Pd2InGa3 (space group #166) by ML-r²SCAN → imaginary dielectric function ε2 (interband only) at 3 eV 11.2
SrNi4Si6 (space group #121) by ML-r²SCAN → imaginary dielectric function ε2 (interband only) at 3 eV 17.1
NbNi12Rb3 (space group #123) by ML-r²SCAN → imaginary dielectric function ε2 (interband only) at 3 eV 9.8
Ca2Cu4Al5 (space group #69) by ML-r²SCAN → imaginary dielectric function ε2 (interband only) at 3 eV 12.4
ZrCuGeAs (space group #129) by ML-r²SCAN → imaginary dielectric function ε2 (interband only) at 3 eV 16.9
BaSr2Mg3Ga3Cu3 (space group #160) by ML-r²SCAN → imaginary dielectric function ε2 (interband only) at 3 eV 8.9
Ca4ZnAl3 (space group #25) by ML-r²SCAN → imaginary dielectric function ε2 (interband only) at 3 eV 5.82
Zn2Ni3Al (space group #194) by ML-r²SCAN → imaginary dielectric function ε2 (interband only) at 3 eV 9.1
HgBiSe (space group #59) by ML-r²SCAN+rVV10 → imaginary dielectric function ε2 (interband only) at 3 eV 16.5
Co2Fe2Ge (space group #99) by ML-r²SCAN → imaginary dielectric function ε2 (interband only) at 3 eV 15.0
Zn2NiIrAl4 (space group Amm2) by ML-r²SCAN → imaginary dielectric function ε2 (interband only) at 3 eV 16.3
Zr3TaNi4 (space group R-3m) by ML-r²SCAN → imaginary dielectric function ε2 (interband only) at 3 eV 16.0
GaBi15Sb2 (space group #11) by ML-r²SCAN+rVV10 → imaginary dielectric function ε2 (interband only) at 3 eV 9.2
Ca6Mg2Sc3Ga8Sn (space group #166) by ML-r²SCAN → imaginary dielectric function ε2 (interband only) at 3 eV 12.7
TiNi6Cu (space group #225) by ML-r²SCAN → imaginary dielectric function ε2 (interband only) at 3 eV 15.6
Ba2PdSi (space group #160) by ML-r²SCAN+rVV10 → imaginary dielectric function ε2 (interband only) at 3 eV 3.82
Ti3B2N (space group #65) by ML-r²SCAN → imaginary dielectric function ε2 (interband only) at 3 eV 14.7
Mg4Pd5Al (space group #123) by ML-r²SCAN → imaginary dielectric function ε2 (interband only) at 3 eV 6.34
Mg6Al4Ga8Ni5Pd3 (space group #12) by ML-r²SCAN → imaginary dielectric function ε2 (interband only) at 3 eV 13.9
Y3MnO (space group Pm-3m) by ML-r²SCAN+rVV10 → imaginary dielectric function ε2 (interband only) at 3 eV 8.6
Sr8AlGa3Ru12 (space group #38) by ML-r²SCAN → imaginary dielectric function ε2 (interband only) at 3 eV 11.6
ZrTiNb4 (space group #10) by ML-r²SCAN → imaginary dielectric function ε2 (interband only) at 3 eV 17.4
LiNiIn2 (space group #63) by ML-r²SCAN → imaginary dielectric function ε2 (interband only) at 3 eV 16.7
Ir2As3Se (space group #99) by ML-r²SCAN → imaginary dielectric function ε2 (interband only) at 3 eV 16.6
Au2GaBi (space group #11) by ML-r²SCAN+rVV10 → imaginary dielectric function ε2 (interband only) at 3 eV 11.0
CaCoIrSi2 (space group P-1) by ML-r²SCAN → imaginary dielectric function ε2 (interband only) at 3 eV 10.8
CuNi3O6 (space group #146) by ML-r²SCAN → imaginary dielectric function ε2 (interband only) at 3 eV 7.72
La2Ni3CuGa4 (space group #115) by ML-r²SCAN → imaginary dielectric function ε2 (interband only) at 3 eV 8.7
Ta3Al3Si (space group #12) by ML-r²SCAN → imaginary dielectric function ε2 (interband only) at 3 eV 17.5
Sc2NiPt2Zn (space group #72) by ML-r²SCAN → imaginary dielectric function ε2 (interband only) at 3 eV 12.2
Ru2NbAl (space group #160) by ML-r²SCAN → imaginary dielectric function ε2 (interband only) at 3 eV 32.3
Sr2IrGa7 (space group P-4m2) by ML-r²SCAN → imaginary dielectric function ε2 (interband only) at 3 eV 13.9